Cd3AsP (Cm), temperature: 300 by ML-r2SCAN+rVV10 => average lattice thermal conductivity κL at 300 K without isotope scattering (Boltzmann transport equation, r2SCAN) 0.75 W m⁻¹ K⁻¹
NbYBa2O6 (C2/m), at T = 300 K by ML-DFT-r2SCAN => isotope-pure lattice thermal conductivity (LTC) 1.91 W m⁻¹ K⁻¹